Surrogate-model predictions

Pnma LaScO3(001) on F-43m CdS(110) was studied in surrogate r2SCAN+rVV10, where its work of separation equals 1.26 J/m^2.
Within surrogate r2SCAN+rVV10, orthorhombic ScGe(010) on top of orthorhombic HfGe2(021) is found to have a work of separation of 1.84 J/m^2.
R-3m LaSb5O12(10-14) on R-3c IrF3(10-14) was studied in surrogate r2SCAN+rVV10, where its work of separation equals 2.05 J/m^2.
Within surrogate r2SCAN+rVV10, cubic YPt3(100) on top of tetragonal PbTiO3(210) (remark: this method failed a lab check: work of separation) is found to have a work of separation of 1.87 J/m^2.
trigonal MgBe2N2(0001) on top of trigonal La2O3(0001) was studied in surrogate r2SCAN+rVV10, where its work of separation equals 0.94 J/m^2.
Within surrogate r2SCAN+rVV10, Pm-3m HfIr3(100) on Pa-3 PtP2(100) (remark: this method failed a lab check: work of separation) is found to have a work of separation of 4.51 J/m^2.
Within surrogate r2SCAN+rVV10, cubic InP(100) on top of tetragonal ZnSiAs2(101) is found to have a work of separation of 1.12 J/m^2.
Within surrogate r2SCAN+rVV10, hexagonal Zr2InN(0001) on top of orthorhombic CaSnO3(100) (remark: this method failed a lab check: work of separation) is found to have a work of separation of 4.29 J/m^2.
Within surrogate r2SCAN+rVV10, trigonal IrGe4(0001) on top of hexagonal CrSb(10-10) is found to have a work of separation of 1.83 J/m^2.
cubic ThRh3(110) on top of monoclinic Ba3As14(010) was studied in surrogate r2SCAN+rVV10 (remark: this method failed a lab check: work of separation), where its work of separation equals 3.02 J/m^2.
Within surrogate r2SCAN+rVV10, Fm-3m Ir(100) on Fd-3m YIr2(111) is found to have a work of separation of 4.95 J/m^2.
cubic LaCd(110) on top of cubic CaF2(110) was studied in surrogate r2SCAN+rVV10 (remark: this method failed a lab check: work of separation), where its work of separation equals 1.37 J/m^2.
Within surrogate r2SCAN+rVV10, P63/mmc RhTe(10-10) on P63/mmc Ti3Al(0001) is found to have a work of separation of 2.92 J/m^2.
tetragonal Pd4Se(001) on top of cubic K3OI(100) was studied in surrogate r2SCAN+rVV10 (remark: this method failed a lab check: work of separation), where its work of separation equals 1.76 J/m^2.
Pm-3m YPt3(110) on F-43m CuI(110) was studied in surrogate r2SCAN+rVV10 (remark: this method failed a lab check: work of separation), where its work of separation equals 1.66 J/m^2.
Within surrogate r2SCAN+rVV10, cubic LaSb(100) on top of cubic MgS(100) (remark: this method failed a lab check: work of separation) is found to have a work of separation of 0.43 J/m^2.